Estimates, from a fitted model

For each compound: ML-estimated Debye temperature [kelvins]; ML-estimated melting temperature [kelvin]; ML-estimated volume per atom [Å³]
tetragonal BiSmTe (P4/nmm) = 195, 1607, 29.9
BCd3Li2 = 251, 864, 16.88
SrFe0.02As2Ru1.98 = 265, 1690, 19.40
InSe2 = 182, 1024, 26.1
BaPt3.25Rh0.75Ge12 = 233, 1176, 18.90
BrGdTe = 163, 1458, 33.5
LuPtSn = 243, 1956, 20.6
EuGaPd = 197, 1241, 21.2
Be3Al2Ge6O18 = 602, 1805, 12.03
Be2Mg2O7W = 600, 1726, 9.50
cubic GdIr1.5Ru0.5 (Fd-3m) = 245, 2116, 17.80
BaCo2O4 = 342, 1755, 13.60
Sr0.1Sn0.9Se0.12S0.88 = 222, 1003, 25.4
Ge3InMo = 309, 1182, 17.97
LuAgAs2 = 239, 1340, 19.70
Co6Cs6Pt19V9 = 197, 1480, 19.03